Estimates from a network trained on simulations for possibly hypothetical materials.

When the Ge/Si0.21875Ge0.6875Sn0.09375 heterojunction grown on GaAs(001) is calculated with ML-HSE06 + spin-orbit coupling (remark: this method failed a lab check), the conduction-band offset (second layer minus the first layer) is 0.0 eV. We ran ML-DFT (r2SCAN) on hexagonal DyHg3 (P63/mmc) and found that its K_0 is 71 GPa. When Ba2ThGeO6 (P63/mmc) is calculated with ML-DFT (r2SCAN), the hole effective mass is 1.9 m₀. When tetragonal Sc2MgCoC(201) surface (P4/mmm) is calculated with ML-DFT (r2SCAN), the surface energy per unit area is 1.7 J m-2. We ran ML-r2SCAN+rVV10 with HSE06 band edges on fcc Pb(100)/monoclinic Y2SiO5(20-1) (remark: this method failed a lab check) and found that its E_c − E_F at the interface is 2.4 eV. When the Y0.6In0.4O1.29N0.14/4H-SiC insulator-semiconductor interface is calculated with ML-r2SCAN with hybrid band edges (remark: a learned potential made the glass; this method failed a lab check), the electron injection barrier is -1.3 eV. When CeTaN3 (Pnma) is calculated with ML-r2SCAN+rVV10, the E_f is -1.6 eV per atom. When amorphous Fe34Co48B18 is calculated with ML-DFT (r2SCAN) (remark: a learned potential made the glass), the per-atom formation energy is 0.0 eV per atom. When the Ga0.6875Al0.3125As/In0.125Ga0.875As0.8125P0.1875 heterojunction grown on Si(110) is calculated with ML-HSE06 + spin-orbit coupling (remark: this method failed a lab check), the conduction-band offset (second layer minus the first layer) is -0.1 eV. We ran ML-r2SCAN+rVV10 with HSE06 band edges on monolayer MoTe2 on IrO2(110) (remark: this method failed a lab check) and found that its E_c − E_F at the interface is 1.3 eV. When ScSb (Pm-3m) is calculated with ML-hybrid DFT (HSE06), the predicted bandgap energy is 0.0 eV. We ran ML-DFT (r2SCAN) on the neutral V_Ni defect in tetragonal CeNi2Mg2 (P4/nmm) (Ni-rich chemical potentials) and found that its E_form is 0.6 eV.